## GaCoSn2F14 [R3m]
ML-r²SCAN+U+rVV10 results
formation energy: -2.57 eV/atom

## Mg2Sc3Sn5Pd10 [F-43m]
ML-DFT-r2SCAN results
predicted electronic band gap: 0.00 eV

## MgCuP [Pnma], interstitial P, in the growth that favours it most
ML-r²SCAN with HSE06 band edges results
remark: further charges may be stable
midgap formation energy: 3.28 eV

## strontium bismuth manganese oxide (Sr5Bi8Mn4O21) [I4/m]
ML-DFT-r2SCAN results
formation energy: -1.92 eV/atom

## F1 Si1 Sn2 [I-42d]
ML-DFT-r2SCAN results
predicted electronic band gap: 0.00 eV

## rubidium silver cerium iodide (RbAgCeI6) [P-31c]
ML-r²SCAN+rVV10 results
hole effective mass: 7.2 m0

## Mg2 S1 Te1 [P-4m2], 300 K
ML-r²SCAN+rVV10 results
isotopically pure lattice thermal conductivity: 12.2 W m-1 K-1

## AlSb/Al0.3125Ga0.6875As0.625Sb0.375 on InP(001)
ML-HSE06 with spin–orbit coupling results
remark: this method failed a lab check
VBO (first layer − the second layer): 0.20 eV

## YSe–ZnO(10-10) interface
ML-r²SCAN with HSE06 band edges results
remark: this method failed a lab check
Φ_Bn: -0.07 eV

## Pt2Si(112) on a GeS(100) substrate
ML-r²SCAN+rVV10 with HSE06 band edges results
remark: this method failed a lab check
Φ_Bn: 0.95 eV

## intermetallic CsAg [Fm-3m], (311)-oriented surface
ML-DFT-r2SCAN results
adsorption energy E_ads of H at the r2SCAN level: 0.10 eV

## Sr2P2S6 [P21/c], interstitial H, in the growth that favours it most
ML-r²SCAN with HSE06 band edges results
remark: further charges may be stable
midgap formation energy: 1.79 eV

## Be1 Hg10 In4 Mg3 S20 [I-42m]
ML-DFT-r2SCAN results
hole effective mass: 1.16 m0

## intermetallic SrPt2Au4 [I4/mmm]
ML-DFT-r2SCAN results
formation energy: -0.39 eV/atom

## W3La/a-ZrO2 stack
ML-DFT-r2SCAN results
remark: a learned potential made the glass
unrelaxed work of separation: 3.01 J m-2

## LaPtRh2 [Cmcm]
ML-DFT-r2SCAN results
bulk modulus: 155 GPa